Machine-learning estimates, not calculations

hexagonal MnTe(101̄0)/P-AuBr(001) stack / estimated r²SCAN+rVV10 / work of separation W_sep 0.2 J m⁻²
cubic LaNi₂(110)/δ-Ni₂Si(001) stack / estimated r²SCAN+rVV10 / work of separation W_sep 3.9 J m⁻²
Fm-3m Yb(111) on C2/m ZnV2O6(201) / estimated r²SCAN+rVV10 (remark: this method failed a lab check: work of separation) / work of separation W_sep 3.4 J m⁻²
hexagonal Zr(0001)/rhombohedral AgScO₂(0001) stack / estimated r²SCAN+rVV10 (remark: this method failed a lab check: work of separation) / work of separation W_sep 3.3 J m⁻²
tetragonal NbAs(101)/WC-type MoP(101̄0) stack / estimated r²SCAN+rVV10 / work of separation W_sep 2.4 J m⁻²
fcc Ac(111)/hcp Er(0001) stack / estimated r²SCAN+rVV10 / work of separation W_sep 1.9 J m⁻²
hexagonal Tc(101̄0)/orthorhombic AlInN₂(110) [wurtzite (10-10)] stack / estimated r²SCAN+rVV10 (remark: this method failed a lab check: work of separation) / work of separation W_sep 2.7 J m⁻²
tetragonal Ti₂N(110)/L12 Ni₃Si(100) stack / estimated r²SCAN+rVV10 / work of separation W_sep 4.7 J m⁻²
hexagonal AlN(112̄0)/tetragonal Ba₂PbO₄(110) stack / estimated r²SCAN+rVV10 / work of separation W_sep 2 J m⁻²
cubic Fe₃O₄(110)/fcc Pt(110) stack / estimated r²SCAN+rVV10 / work of separation W_sep 2.7 J m⁻²
cubic AuZn(100)/orthorhombic BaTiO₃(100) stack / estimated r²SCAN+rVV10 (remark: this method failed a lab check: work of separation) / work of separation W_sep 1.3 J m⁻²
anti-ThCr2Si2-type Gd₂BiO₂(101)/hexagonal Re(101̄0) stack / estimated r²SCAN+rVV10 / work of separation W_sep 2.1 J m⁻²
hexagonal Ru(0001)/rhombohedral KTbS₂(101̄1) stack / estimated r²SCAN+rVV10 (remark: this method failed a lab check: work of separation) / work of separation W_sep 1.4 J m⁻²
Cmmm Nb5B6(010) on Fm-3m Ir(110) / estimated r²SCAN+rVV10 / work of separation W_sep 5.6 J m⁻²
tetragonal Zr₂Si(101)/tetragonal Nb₃B₂(100) stack / estimated r²SCAN+rVV10 / work of separation W_sep 4.1 J m⁻²
Fd-3m ZrW2(100) on Pm-3m ThTe(100) / estimated r²SCAN+rVV10 / work of separation W_sep 4.1 J m⁻²
orthorhombic Ag₂GeS₃(100)/tetragonal Cs₂HgO₂(110) stack / estimated r²SCAN+rVV10 / work of separation W_sep 0.5 J m⁻²
cubic InAs(110)/cubic RbGeI₃(110) stack / estimated r²SCAN+rVV10 / work of separation W_sep 0.2 J m⁻²
cubic NiMnSb(110)/fluorite ThO₂(110) stack / estimated r²SCAN+rVV10 (remark: this method failed a lab check: work of separation) / work of separation W_sep 1.7 J m⁻²
cubic TiW(100) [bcc (100)]/tetragonal PrOCl(001) stack / estimated r²SCAN+rVV10 (remark: this method failed a lab check: work of separation) / work of separation W_sep 0.7 J m⁻²
tetragonal TmOI(001)/tetragonal CaMoO₄(001) stack / estimated r²SCAN+rVV10 / work of separation W_sep 0.3 J m⁻²
cubic LaRh₂(111)/trigonal IrGe₄(0001) stack / estimated r²SCAN+rVV10 / work of separation W_sep 3.3 J m⁻²
rutile RuO₂(110)/tetragonal Ca₄As₂O(001) stack / estimated r²SCAN+rVV10 (remark: this method failed a lab check: work of separation) / work of separation W_sep 1.6 J m⁻²
tetragonal Sn(101)/orthorhombic AuSn₄(001) stack / estimated r²SCAN+rVV10 / work of separation W_sep 1 J m⁻²
P-6m2 TaN(10-10) on P21/c MoO2(010) / estimated r²SCAN+rVV10 / work of separation W_sep 1.2 J m⁻²
hcp Tl(101̄0)/tetragonal Hf₂Ge(101) stack / estimated r²SCAN+rVV10 / work of separation W_sep 1.6 J m⁻²
cubic YB₆(111)/hexagonal Al₅C₃N(0001) stack / estimated r²SCAN+rVV10 (remark: this method failed a lab check: work of separation) / work of separation W_sep 1.2 J m⁻²
tetragonal Sn(110)/tetragonal Sr₂TiO₄(110) stack / estimated r²SCAN+rVV10 (remark: this method failed a lab check: work of separation) / work of separation W_sep 0.6 J m⁻²
anti-ThCr2Si2-type Gd₂BiO₂(001)/cubic antiperovskite Ca₃PN(110) stack / estimated r²SCAN+rVV10 (remark: this method failed a lab check: work of separation) / work of separation W_sep 1.6 J m⁻²
hexagonal Ni₃N(0001)/hexagonal Cd(0001) stack / estimated r²SCAN+rVV10 / work of separation W_sep 2.7 J m⁻²
cubic AgCl(110)/hexagonal BeO(0001)A stack / estimated r²SCAN+rVV10 / work of separation W_sep 0.8 J m⁻²
Ti(0001) on Hf-ended SrHfO3(010) (orthorhombic perovskite structure) / estimated r²SCAN+rVV10 (remark: this method failed a lab check: a work of adhesion's change between two substrates) / work of separation W_sep 2.4 J m⁻²